In place of calculations or measurements, all entries below give a machine-learned model's estimate of what the named method would yield. Some random noise has been added.

The ML-predicted r2SCAN result for the dopant segregation energy of interstitial Ru at the interface of YPt2 on Si(001) (remark: an idealized interface) is about -1.9 eV.
[ML-predicted r2SCAN] The segregation energy (dopant energy at the best interface site minus that inside the semiconductor) for S on the Ge sublattice at the interface that Ge(001) forms with Mo2N (remark: an idealized interface) is about -2.6 eV.
Turning to the PtSn/Si(110) interface with In on a host lattice site (remark: an idealized interface), the ML-predicted r2SCAN interfacial segregation energy amounts to -1.9 eV.
The entry for interstitial Mo at the interface of YZn3 on Si(110) (remark: an idealized interface) records the ML-predicted r2SCAN segregation energy (final minus initial energy as the dopant leaves the semiconductor interior for the best interface site) as -1.3 eV.
This section concerns interstitial Fe sitting between the amorphous Nb2O5 film and the Si(001) surface (remark: an idealized interface; a learned potential made the glass), whose interface segregation energy (lowest-energy interface site minus semiconductor bulk site) in ML-predicted r2SCAN is -0.6 eV.
Evaluating the segregation energy (best interface site versus semiconductor bulk, negative values favour pile-up) for an extra Ti atom between lattice sites at the interface that Si(110) forms with Er (remark: an idealized interface) with ML-predicted r2SCAN gives about -1.72 eV.
